Machine-learning estimates, not calculations

{"formula": "film of P213 CoSi(110) on Fm-3m MgSe(100)", "xc": "estimated r2SCAN+rVV10", "remark": "this method failed a lab check: work of separation", "ideal work of separation [J/m^2]": 0.45}
{"formula": "film of C2/m Ti8Se3(001) on Pm-3m TlBr(110)", "xc": "estimated r2SCAN+rVV10", "remark": "this method failed a lab check: work of separation", "ideal work of separation [J/m^2]": 1.25}
{"formula": "Im-3m V(100) on F-43m GaSb(100)", "xc": "estimated r2SCAN+rVV10", "remark": "this method failed a lab check: work of separation", "ideal work of separation [J/m^2]": 3.13}
{"formula": "film of Pnma Ir2Si(100) on P63/mmc NiSb(10-10)", "xc": "estimated r2SCAN+rVV10", "ideal work of separation [J/m^2]": 2.96}
{"formula": "P6/mmm LaCu2(10-11) on I4/mmm TiGa3(001)", "xc": "estimated r2SCAN+rVV10", "ideal work of separation [J/m^2]": 2.42}
{"formula": "Pnma BaH2(100) on Pmn21 Ag3PS4(010)", "xc": "estimated r2SCAN+rVV10", "ideal work of separation [J/m^2]": 0.91}
{"formula": "film of Pm-3m HoHg(110) on Fm-3m CeO2(111)", "xc": "estimated r2SCAN+rVV10", "remark": "this method failed a lab check: work of separation", "ideal work of separation [J/m^2]": 2.26}
{"formula": "R-3m MgAl2Se4(0001) on Fm-3m SrCl2(111)", "xc": "estimated r2SCAN+rVV10", "ideal work of separation [J/m^2]": 0.17}